Machine-learning estimates, not calculations

- NbAs (001) [I4$_{1}$md] covered by Zr$_{5}$Te$_{6}$ (11$\bar{2}$0) [P$\bar{3}$m1]: ML-predicted r2SCAN+rVV10 work of separation 3.21 J m⁻²
- Sn (110) [I4$_{1}$/amd] covered by PtCoO$_{2}$ (0001) [R$\bar{3}$m]: ML-predicted r2SCAN+rVV10 work of separation 4.05 J m⁻²
- Zn (0001)/molybdenum disilicide-type MoSi$_{2}$ (001) interface: ML-predicted r2SCAN+rVV10 (remark: this method has passed no lab check, and failed one on pairs that react) work of separation 1.86 J m⁻²
- TaS$_{2}$ (0001) [P6$_{3}$/mmc] covered by Ta$_{3}$B$_{2}$ (110) [P4/mbm]: ML-predicted r2SCAN+rVV10 work of separation 2.93 J m⁻²
- ZnF$_{2}$ (100) [P4$_{2}$/mnm] covered by TiW (111) [Fd$\bar{3}$m] [bcc (111)]: ML-predicted r2SCAN+rVV10 (remark: this method failed a lab check: work of separation) work of separation 2.54 J m⁻²
- MoB$_{2}$ (10$\bar{1}$4) [R$\bar{3}$m] covered by Pt$_{3}$Ge$_{2}$ (001) [Pnma]: ML-predicted r2SCAN+rVV10 work of separation 2.49 J m⁻²
- Sr$_{2}$Si (001) [Pnma] covered by Pd$_{3}$Te$_{2}$ (010) [Cmcm]: ML-predicted r2SCAN+rVV10 (remark: this method failed a lab check: work of separation) work of separation 1.69 J m⁻²
- Ir (110) [Fm$\bar{3}$m] covered by WC (11$\bar{2}$0) [P$\bar{6}$m2]: ML-predicted r2SCAN+rVV10 work of separation 5.84 J m⁻²
- ErMg (110) [Pm$\bar{3}$m] covered by WSi$_{2}$ (101) [I4/mmm]: ML-predicted r2SCAN+rVV10 work of separation 3.22 J m⁻²
- Ge$_{2}$Sb$_{2}$Te$_{5}$ (0001) [P$\bar{3}$m1] covered by Ti$_{5}$Si$_{3}$ (10$\bar{1}$1) [P6$_{3}$/mcm]: ML-predicted r2SCAN+rVV10 (remark: this method failed a lab check: work of separation) work of separation 2.16 J m⁻²
- KNdS$_{2}$ (0001) [R$\bar{3}$m] covered by ZnSnAs$_{2}$ (110) [I$\bar{4}$2d]: ML-predicted r2SCAN+rVV10 work of separation 0.28 J m⁻²
- Al$_{3}$Sc (111)/MnP-type NiSi (111) interface: ML-predicted r2SCAN+rVV10 (remark: this method has passed no lab check, and failed one on pairs that react) work of separation 2.85 J m⁻²
- FeCo (110) [Pm$\bar{3}$m] covered by LaSn$_{3}$ (100) [Pm$\bar{3}$m]: ML-predicted r2SCAN+rVV10 work of separation 2.87 J m⁻²
- ZnSiN$_{2}$ (010) [Pna2$_{1}$] covered by Nb$_{2}$B$_{3}$ (010) [Cmcm]: ML-predicted r2SCAN+rVV10 (remark: this method failed a lab check: work of separation) work of separation 2.79 J m⁻²
- Co (100) [Fm$\bar{3}$m] covered by SrTl (100) [Pm$\bar{3}$m]: ML-predicted r2SCAN+rVV10 work of separation 2.25 J m⁻²
- I4/mmm La2BiO2(101) on Pmn21 Cu2ZnSiS4(010): ML-predicted r2SCAN+rVV10 (remark: this method failed a lab check: work of separation) work of separation 0.71 J m⁻²
- Ge (110) [Fd$\bar{3}$m] covered by Ti (0001) [P6$_{3}$/mmc]: ML-predicted r2SCAN+rVV10 (remark: this method failed a lab check: work of separation) work of separation 3.3 J m⁻²
- MoS$_{2}$ (0001) [R3m] covered by Ti$_{2}$O (0001) [P$\bar{3}$m1]: ML-predicted r2SCAN+rVV10 (remark: this method failed a lab check: work of separation) work of separation 2.15 J m⁻²
- Pt$_{3}$Ge$_{2}$ (001) [Pnma] covered by DyH$_{2}$ (111) [Fm$\bar{3}$m]: ML-predicted r2SCAN+rVV10 work of separation 2.08 J m⁻²
- Zn (0001)/rhenium trioxide-type ReO$_{3}$ (110) interface: ML-predicted r2SCAN+rVV10 (remark: this method has passed no lab check, and failed one on pairs that react) work of separation 0.59 J m⁻²
- YAlO$_{3}$ (001) [Pnma] covered by NiSi$_{2}$ (110) [Fm$\bar{3}$m]: ML-predicted r2SCAN+rVV10 (remark: this method failed a lab check: work of separation) work of separation 1.34 J m⁻²
- InP (100) [F$\bar{4}$3m] covered by Co$_{3}$O$_{4}$ (100) [Fd$\bar{3}$m]: ML-predicted r2SCAN+rVV10 work of separation 2.39 J m⁻²
- Ir$_{4}$Si$_{5}$ (001) [P2$_{1}$/m] covered by ZrTe (10$\bar{1}$0) [P$\bar{6}$m2]: ML-predicted r2SCAN+rVV10 work of separation 1.09 J m⁻²
- Hf (0001)/β-NaFeO2-type LiGaO$_{2}$ (100) interface: ML-predicted r2SCAN+rVV10 (remark: this method failed a lab check: a work of adhesion's change between two substrates) work of separation 2.71 J m⁻²
- LiRhO$_{2}$ (0001) [R$\bar{3}$m] covered by YF$_{3}$ (010) [Pnma]: ML-predicted r2SCAN+rVV10 work of separation 0.38 J m⁻²
- Cu (110) [Fm$\bar{3}$m] covered by Ag (110) [Fm$\bar{3}$m]: ML-predicted r2SCAN+rVV10 work of separation 2.36 J m⁻²
- BaSe (100) [Fm$\bar{3}$m] covered by NbN (10$\bar{1}$0) [P$\bar{6}$m2]: ML-predicted r2SCAN+rVV10 (remark: this method failed a lab check: work of separation) work of separation 0.73 J m⁻²
- Si$_{3}$Ge (110) [P$\bar{4}$m2] [diamond structure (100)] covered by Ba$_{3}$SnO (111) [Pm$\bar{3}$m]: ML-predicted r2SCAN+rVV10 (remark: this method failed a lab check: work of separation) work of separation 1.85 J m⁻²
- P63/m Ti3Se4(11-20) on I4/mmm Ba2PbO4(110): ML-predicted r2SCAN+rVV10 (remark: this method failed a lab check: work of separation) work of separation 1.08 J m⁻²
- ZrPtGe (100) [Pnma] covered by ScSi (010) [Cmcm]: ML-predicted r2SCAN+rVV10 work of separation 3.07 J m⁻²
- P213 CoSi(110) on P42/mnm MgF2(100): ML-predicted r2SCAN+rVV10 (remark: this method failed a lab check: work of separation) work of separation 0.28 J m⁻²
- P63/m Ti3Se4(10-10) on P63/mcm Ti5Si3(10-10): ML-predicted r2SCAN+rVV10 work of separation 2.62 J m⁻²